Machine-learning estimates, not calculations

Formula & Method & Remark & Result \\
\hline
film of Mo(110) on NbSe2(0001) & surrogate r²SCAN+rVV10 & - & work of separation per unit area 2.34 J m⁻² \\
film of Rh(111) on ZnSnAs2(110) & surrogate r²SCAN+rVV10 & this method failed a lab check: work of separation & work of separation per unit area 2.86 J m⁻² \\
Al(001) on Al-ended LiAlO2(101) (γ-LiAlO2 structure) & surrogate r²SCAN+rVV10 & this method failed a lab check: a work of adhesion's change between two substrates & interface separation energy 1.3 J m⁻² \\
film of Mo2C(101) on ZrCl2(0001) & surrogate r²SCAN+rVV10 & this method failed a lab check: work of separation & work of separation per unit area 0.51 J m⁻² \\
film of LuPd(100) on FePt(001) & surrogate r²SCAN+rVV10 & - & work of separation per unit area 3.74 J m⁻² \\
film of Hf(0001) on LaLuO3(100) & surrogate r²SCAN+rVV10 & this method failed a lab check: work of separation & work of separation per unit area 2.28 J m⁻² \\
film of FeF2(110) on AuBr(001) & surrogate r²SCAN+rVV10 & - & work of separation per unit area 0.24 J m⁻² \\
film of Ru(10-10) on HfB2(0001) & surrogate r²SCAN+rVV10 & - & work of separation per unit area 6.26 J m⁻² \\
Pm-3n W(100) on P63/mmc Ti2AlC(0001) & surrogate r²SCAN+rVV10 & - & work of separation per unit area 5.31 J m⁻² \\
film of PdCoO2(01-12) on CoSi(111) & surrogate r²SCAN+rVV10 & - & work of separation per unit area 2.38 J m⁻² \\
film of AlSb(111)B on CsS(010) & surrogate r²SCAN+rVV10 & - & work of separation per unit area 0.54 J m⁻² \\
Cmcm NiB(110) on P63/mmc NiSb(10-11) & surrogate r²SCAN+rVV10 & - & work of separation per unit area 3.32 J m⁻² \\